Neural-network predictions for possibly hypothetical materials (not first-principles results).

With ML-r²SCAN+rVV10 with HSE06 band edges, we obtain for substitutional Nd on the Mg site in Bi$_{2}$MgK$_{4}$ [R-3m] (growth conditions giving the lowest defect formation energy) (remark: further charges may be stable) a midgap formation energy of 0.64 eV.
Calculations on amorphous Ge12Se78Te10 with ML-r²SCAN (remark: a learned potential made the glass) yield a zero-frequency dielectric constant of 10.2.
With ML-r²SCAN+D3, we obtain for a-S-As-Ge (16 at.% As and 15 at.% Ge, balance S) (remark: a learned potential made the glass) an energy of formation per atom of -0.14 eV/atom.
With ML-r²SCAN, we obtain for a-SiAlTaON (20.3 at.% Si, 7.2 at.% Al, 6.9 at.% Ta, 59 at.% O and 6.6 at.% N) (remark: a learned potential made the glass) an energy of formation per atom of -2.72 eV/atom.
Calculations on Zr in dilute solid solution in Mo [Im-3m] with ML-r²SCAN yield a solution energy E$_{sol}$ (elemental solute reference) of -0.18 eV.
With ML-r²SCAN, we obtain for Al$_{2}$Nb$_{2}$Ca$_{2}$B$_{11}$ [Pca2$_{1}$] a bulk elastic modulus of 182 GPa.
Calculations on Pr$_{6}$Rb$_{4}$ClI$_{13}$ [C2/m] with ML-HSE06 (remark: 4f levels left out) yield an estimated energy band gap of 0.22 eV.
Calculations on PtYGe$_{11}$ [C2/m] with ML-r²SCAN yield an E$_{f}$ of -0.13 eV/atom.
With ML-r²SCAN, we obtain for Lu$_{5}$Co$_{3}$NiGePb$_{3}$ [P-4] an estimated energy band gap of 0.00 eV.
With ML-r²SCAN+rVV10, we obtain for cubic SiC$_{2}$N$_{4}$ (100)/trigonal BaMg$_{2}$Bi$_{2}$ (0001), coincidence cell 2 (remark: this method failed a lab check) a work per unit area to separate the interface into two free surfaces of 0.99 J m⁻².
Calculations on Pd deposited on a-HfO$_{2}$, with 2 O/nm² at the interface with ML-r²SCAN (remark: a learned potential made the glass) yield an unrelaxed W$_{ad}$ of 1.79 J m⁻².
With ML-r²SCAN+rVV10 with HSE06 band edges, we obtain for ML PtS$_{2}$ on a Ni (100) electrode (remark: this method failed a lab check) a Schottky barrier Φ$_{n}$ of 1.25 eV.
With ML-r²SCAN+rVV10 with HSE06 band edges, we obtain for ML MoS$_{2}$ on a Ti (0001) electrode (remark: this method failed a lab check) a Schottky barrier Φ$_{n}$ of 0.88 eV.
Calculations on N3S3F3 [R-3] with ML-HSE06+D3 yield an E$_{f}$ of -0.44 eV/atom.
Calculations on substitutional Ni on the Al site in BaAl$_{2}$O$_{7}$B$_{2}$ [R32] with ML-HSE06 (remark: further charges may be stable) yield an acceptor ionization energy (0/1−) of 2.57 eV.
With ML-PBE0, we obtain for N on O's site in ZnO [P63mc] (remark: further charges may be stable) an acceptor ionization energy (0/1−) of 1.77 eV.